Output of a DFT surrogate for known or invented materials (not calculations):

According to ML-DD-RSH-CAM with spin-orbit coupling, LiSbTe2 (R-3m, #166) has a predicted band gap of 0.77 eV. At the ML-r²SCAN level, c-BN(110) with a Ca5Ge3 overlayer shows an interface energy of 2.90 J/m². At the ML-r2SCAN+rVV10 level, BL NbOBr2 (remark: this method failed a lab check) shows a work of separation of 0.226 J/m². According to ML-r2SCAN with HSE06 band edges, Re on Si(001), with segregated Se (remark: this method failed a lab check) has an electron barrier of 0.41 eV. According to ML-r2SCAN+U and HSE06, CrMoO4Cl (C2/m, #12) has a static dielectric constant of 7.2. At the ML-r²SCAN level, amorphous Si60Al40 oxynitride with 39% N (remark: a learned potential made the glass) shows a predicted gap with tail states of 3.53 eV. According to ML-r²SCAN, PdZr on amorphous Al2O3 (remark: a learned potential made the glass; this method failed a lab check) has an effective work function of 3.87 eV. At the ML-r²SCAN level, a (10-10)-oriented surface of Ca2ZrSnAs6O19 (P-31m, #162) shows a surface energy of 0.54 J/m2. At the ML-r²SCAN level, a (210)-oriented surface of Y5AlSiIn (Ima2, #46) shows a work function of 3.35 eV. According to ML-r2SCAN+rVV10 with HSE06 band edges, Au(111) on YVO4(110) (zircon structure) has an electron barrier of 0.71 eV. At the ML-HSE level, glassy aluminum silicon strontium oxide (Al0.65Si0.3Sr0.05O1.625) (remark: a learned potential made the glass) shows a predicted gap with tail states of 5.45 eV. According to ML-r²SCAN, a (121)-oriented surface of BeCdGe2As4 (I-4, #82) has an adsorption energy of CO by r2SCAN of -0.72 eV. According to ML-r2SCAN with HSE06 band edges, silicon(001) with a Ru2B3 overlayer, with interfacial Er (remark: this method failed a lab check; 4f levels left out) has an electron barrier of 0.34 eV. At the ML-r2SCAN on a learned potential's paths level, diffusion of interstitial Mg in ordered MgSe0.75S0.25 (P-43m, #215) (ion charge: 2, path: the easiest) shows a migration barrier of 0.95 eV. At the ML-r²SCAN level, Ca6Pd2SN6 (Pmmm, #47) shows a phonon-limited resistivity at 300 K of 52 μΩ cm. At the ML-r²SCAN level, K3Be2PaO6 (P-3m1) shows a mean electron effective mass of 2.46 m_e. At the ML-r2SCAN with HSE06's shift level, amorphous Hf76Al10Si7Zr7 oxynitride with 33% N (remark: a learned potential made the glass; this method failed a lab check) shows a predicted Tauc gap of 3.68 eV. At the ML-r2SCAN with HSE06 band edges level, the point defect F_O in Ca2TiO4 (Pnma, #62) (remark: further charges may be stable) shows a transition level above valence band (+1/0) of 4.44 eV. According to ML-r2SCAN+rVV10 with HSE06 band edges, a monoclinic Nb2Se(001)/orthorhombic barium titanate (100) stack (remark: this method failed a lab check) has an electron barrier of 0.26 eV. At the ML-r2SCAN+U and HSE06 level, RbPtAtO6 (P312) shows an electronic permittivity of 4.46. According to ML-r2SCAN+rVV10 with HSE06 band edges, spinel magnesium scandium sulfide (100) with an orthorhombic YCuS2(101) overlayer has a valence offset (film less substrate) of 0.93 eV. According to ML-r2SCAN+rVV10, fcc gold(111) covered by cubic rubidium hydride (110) (remark: this method failed a lab check) has a work of separation of 1.16 J/m². At the ML-r2SCAN+rVV10 level, K2RuCl5 (Cmcm) shows a mean electron effective mass of 10.4 m_e. At the ML-r2SCAN+rVV10 with HSE06 band edges level, 1L zirconium disulfide in contact with gold(100) (remark: this method failed a lab check) shows an electron barrier of 0.36 eV.